Al host with Hg solute at T = 700 K
functional: ML-r2SCAN
free energy of segregation to grain boundaries: -0.42 eV

Mo host with In solute at T = 600 K
functional: ML-r2SCAN
free energy of segregation to grain boundaries: -0.93 eV

Al host with V solute at T = 700 K
functional: ML-r2SCAN
free energy of segregation to grain boundaries: -0.22 eV

Rh host with Br solute at T = 400 K
functional: ML-r2SCAN
free energy of segregation to grain boundaries: -1.46 eV

Cu host with Li solute at T = 650 K
functional: ML-r2SCAN
free energy of segregation to grain boundaries: -0.24 eV

Al host with F solute at T = 700 K
functional: ML-r2SCAN
free energy of segregation to grain boundaries: -0.74 eV

Mn in Al at 500 K
functional: ML-r2SCAN
free energy of segregation to grain boundaries: -0.10 eV

Rh in Al at 750 K
functional: ML-r2SCAN
free energy of segregation to grain boundaries: -0.51 eV

Mo host with Hg solute at T = 750 K
functional: ML-r2SCAN
free energy of segregation to grain boundaries: -1.26 eV

Ag host with Sn solute at T = 400 K
functional: ML-r2SCAN
free energy of segregation to grain boundaries: -0.17 eV

Rh host with Pb solute at T = 500 K
functional: ML-r2SCAN
free energy of segregation to grain boundaries: -0.89 eV

Ir host with O solute at T = 850 K
functional: ML-r2SCAN
free energy of segregation to grain boundaries: -1.34 eV